Machine-learning estimates, not calculations

At the ML-HSE06 level, the first-neighbour pair formed by one Li atom in an interstitial position and interstitial Cu in monoclinic HfO2 shows a binding energy (positive if they attract) (Fermi level at the conduction band's bottom) of 0.32 eV.

At the ML-predicted HSE06 level, Si on In's site next to Te on O's site in c-In2O3 shows a binding energy with pair and constituents neutral of 0.92 eV.

According to ML-predicted HSE06, the -1 state of Mg substituting Si and migrating via a Si vacancy in 3C-SiC has a migration barrier of 4.89 eV.

According to ML-estimated HSE06, the Ba-on-Zr substitution with Sr at a site normally held by Zr as its nearest neighbour in m-ZrO2 has a neutral-state association energy of 1.54 eV.

According to ML-HSE06, substitutional magnesium on the silicon sublattice paired with yttrium on the silicon site in β-Si3N4 (P63/m) has a binding energy (positive if they attract) (Mg_Si(0) + Y_Si(0) → Mg_Si–Y_Si(0)) of 1.19 eV.

At the ML-predicted HSE06 level, Zr substituting for Si immediately neighbouring Ga at a site normally held by Si in silicon shows a defect-pair binding energy for Ga_Si(-1) + Zr_Si(0) → Ga_Si–Zr_Si(-1) of 0.03 eV.

According to ML-HSE06, migration of interstitial F in SiO2 (P3221) (α-quartz, charge +1) has a hopping barrier for long-range diffusion of 1.59 eV.

According to estimated HSE06, Y on Hf's site next to Zn on Hf's site in Hf0.5Zr0.5O2 in hafnia's polar orthorhombic form, with Hf and Zr in alternate (001) planes (remark: shallow levels aren't counted) has a 0/-1 level relative to the VBM of 0.86 eV.

At the ML-predicted HSE06 level, a Mo atom occupying a Ga site paired with a P atom occupying a N site in wurtzite GaN (P63mc) shows a binding energy (positive if they attract) (between neutral defects) of 0.45 eV.

At the ML-estimated HSE06 level, Nb at an Al site next to a N vacancy in wurtzite AlN shows an energy gain upon Nb_Al(+2) + v_N(+2) → Nb_Al–v_N(+4) of -1.56 eV.

At the surrogate HSE06 level, interstitial N next to interstitial Zn in wurtzite ZnO shows a binding energy for E_F pinned at mid-gap of 1.54 eV.

At the ML-predicted HSE06 level, a single P interstitial paired with Y on the In sublattice at nearest-neighbour distance in zinc-blende InP (remark: shallow levels aren't counted) shows a transition level below conduction band (+2/+1) of 1.1 eV.